# Approximate values from a learned model for known or invented materials (not simulated directly)

When NiAsTe [Pbca] is calculated with ML-r2SCAN+rVV10, the shear modulus is 54 GPa. When monoclinic AcSmBe$_2$MoO$_8$ [P2$_1$/c] is calculated with ML-r²SCAN, the shear modulus is 60 GPa. We ran ML-r²SCAN on tetragonal Y$_3$RuSb$_4$ [P4/nmm] and found that its shear modulus is 35 GPa. When trigonal Sr$_2$RhBi$_6$ [P$\bar{3}$m1] is calculated with ML-r2SCAN+rVV10, the shear modulus is 9 GPa. When rhombohedral NaAl$_2$AsS$_2$ [R$\bar{3}$m] is calculated with ML-r²SCAN, the shear modulus is 29 GPa. When monoclinic HgBe$_3$O$_4$ [P2$_1$] is calculated with ML-r2SCAN+rVV10, the shear modulus is 82 GPa. We ran ML-r²SCAN on hexagonal Hf$_2$RuAl$_3$ [P6$_3$/mmc] and found that its shear modulus is 98 GPa. We ran ML-r²SCAN on monoclinic Ba$_4$Zn$_2$Cu$_2$Ge$_3$ [P2$_1$/m] and found that its shear modulus is 20 GPa. When BaAs2PtRh [C2/c] is calculated with ML-r²SCAN, the shear modulus is 31 GPa. We ran ML-r²SCAN on rhombohedral La$_2$ON [R$\bar{3}$m] and found that its shear modulus is 69 GPa. We ran ML-r²SCAN on monoclinic Nb$_2$VPt$_2$WAl$_2$ [C2] and found that its shear modulus is 96 GPa. We ran ML-r²SCAN on orthorhombic VCr$_2$Si$_3$Pd$_3$ [Pmma] and found that its shear modulus is 70 GPa. When cubic PbCd$_{31}$S$_{32}$ [P$\bar{4}$3m] is calculated with ML-r²SCAN, the shear modulus is 16 GPa. When Ca4LaTlTa2S12 [I4mm] is calculated with ML-r²SCAN, the shear modulus is 23 GPa. When orthorhombic La$_2$Sn$_3$S [Amm2] is calculated with ML-r²SCAN, the shear modulus is 36 GPa. When BiCrO3 [C2/c] is calculated with ML-r2SCAN+U, the shear modulus is 83 GPa.